Surrogate-model predictions

compound, theory, remark, work of separation [J/m²]
Fd-3m LaRh2(111) on I4/mmm TiAl3(101), estimated r²SCAN+rVV10, -, 3.18
Pd₁₃Te₃ (100) (Fd-3m) on ScAs (100) (Fm-3m), estimated r²SCAN+rVV10, -, 2.21
Pm-3m VIr3(100) on P-3m1 Ta2C(0001), estimated r²SCAN+rVV10, -, 6.92
Ti₅Te₄ (100) (I4/m) on ZrSe₂ (0001) (P-3m1), estimated r²SCAN+rVV10, this method failed a lab check: work of separation, 0.25
Ga₂O₃ (0001) (R-3c) on Ge₄As₂Te₇ (0001) (R-3m), estimated r²SCAN+rVV10, -, 0.48
TiB₂ (10-11) (P6/mmm) on BaS (100) (Fm-3m), estimated r²SCAN+rVV10, this method failed a lab check: work of separation, 0.86
ScPdSb (110) (F-43m) on HfS₂ (0001) (P-3m1), estimated r²SCAN+rVV10, -, 0.73
FeNi (101) (P4/mmm) on RbLaS₂ (10-14) (R-3m), estimated r²SCAN+rVV10, this method failed a lab check: work of separation, 1.17
Nb (110) on La₂SiO₅ (−101), estimated r²SCAN+rVV10, this method failed a lab check: a work of adhesion's change between two substrates, 1.42
ScGe (001) (Cmcm) on TiAl (001) (P4/mmm), estimated r²SCAN+rVV10, -, 3.33
NdCd (110) (Pm-3m) on B₆O (01-12) (R-3m), estimated r²SCAN+rVV10, this method failed a lab check: work of separation, 2.9
Fm-3m Au(100) on Pm-3m Ba3SnO(100), estimated r²SCAN+rVV10, -, 1.98
P63/mmc Tl(0001) on I4/mcm Hf2Ge(112), estimated r²SCAN+rVV10, -, 1.87
Ca₂SiO₄ (110) (Pnma) on InI (001) (Cmcm), estimated r²SCAN+rVV10, -, 0.83
MnPt (110) (P4/mmm) on ZrGe₂ (010) (Cmcm), estimated r²SCAN+rVV10, -, 3.84
Pnma TiSi(110) on P-62m Pd2Ge(10-10), estimated r²SCAN+rVV10, -, 2.97